Approximate values: calculated results with some random noise added.

For the segregation energy (from the interior of Si) for boron substituted for germanium or silicon at the interface of Si0.75Ge0.25 grown on Si(110) (1.19×10¹⁴ per cm²) (remark: the alloy is an ordered stand-in), the approximate DFT-r2SCAN value is about -0.1 eV.
We consider Se_Ge or Se_Si at the interface between Si and the Si0.75Ge0.25(001) substrate (1.66×10¹⁴ per cm²) (remark: the alloy is an ordered stand-in), for which the approximate DFT-HSE06 segregation energy (from the interior of Si) is -0.07 eV.
For H as an interstitial at the interface of Ge on Si0.25Ge0.75(001) (1.59×10¹⁴ per cm²) (remark: the alloy is an ordered stand-in), we find the approximate DFT-HSE06 segregation energy (from the interior of Si0.25Ge0.75) to be about 0.08 eV.
If you need the segregation energy (from the interior of GaAs) for Cd in place of Al or Ga at the interface of Al0.25Ga0.75As on GaAs(001) (1.56×10¹⁴ per cm²), approximate DFT-HSE06 gives about -0.09 eV.
When the Al0.25Ga0.75N/GaN(0001) heterostructure with an interfacial N atom replaced by P (2.85×10¹⁴ per cm²) is treated with approximate DFT-r2SCAN, the segregation energy (from the interior of GaN) is -0.02 eV.
In the case of interfacial Cd occupying Al or Ga lattice sites in the Al0.5Ga0.5As/GaAs(001) heterostructure (1.56×10¹⁴ per cm²), the segregation energy (from the interior of Al0.5Ga0.5As) from approximate DFT-HSE06 is -0.07 eV.
Based on approximate DFT-HSE06, the segregation energy (from the interior of Si) for F as an interstitial at the interface of Ge on Si(111) (1.95×10¹⁴ per cm²) (remark: another sort of site lies lower) is estimated at about 0.1 eV.
The short answer is that the approximate DFT-r2SCAN segregation energy (from the interior of Si) for GaP on Si(001) with Ge incorporated on Si sites at the interface (0.84×10¹⁴ per cm²) is -0.02 eV.
Property: segregation energy (from the interior of Si); system: N_Ge or N_Si at the Ge/Si(001) interface (1.69×10¹⁴ per cm²) (remark: another sort of site lies lower); approximate DFT-r2SCAN value: -0.09 eV.
For antimony substituted for germanium or silicon at the interface of Si0.5Ge0.5 grown on Si(111) (0.65×10¹⁴ per cm²) (remark: the alloy is an ordered stand-in), the segregation energy (from the interior of Si0.5Ge0.5) expected from approximate DFT-r2SCAN is 0.00 eV.
According to approximate DFT-HSE06, the segregation energy (from the interior of Si0.75Ge0.25) for Tl_Ge or Tl_Si at the interface between Si and the Si0.75Ge0.25(001) substrate (1.66×10¹⁴ per cm²) (remark: the alloy is an ordered stand-in) equals 0.03 eV.
Using approximate DFT-r2SCAN, we find that the segregation energy (from the interior of Si0.75Ge0.25) for Br as an interstitial at the interface of Si0.75Ge0.25 on Si(001) (0.84×10¹⁴ per cm²) (remark: the alloy is an ordered stand-in) is about -0.1 eV.
Going by approximate DFT-HSE06, the segregation energy (from the interior of In0.5Ga0.5P) for an interfacial Be impurity occupying the Al, Ga or In site in the In0.5Al0.5P-on-In0.5Ga0.5P(001) heterostructure (1.55×10¹⁴ per cm²) should be about 0.0 eV.
Note on the AlAs/GaAs(001) heterostructure with an interfacial As atom replaced by C (1.56×10¹⁴ per cm²): segregation energy (from the interior of GaAs) with approximate DFT-r2SCAN is about -0.43 eV.
We report the approximate DFT-r2SCAN segregation energy (from the interior of In0.5Al0.5As) for interfacial Zn occupying Al or In lattice sites in the In0.5Al0.5As/InP(001) heterostructure (1.43×10¹⁴ per cm²) as about 0.0 eV.
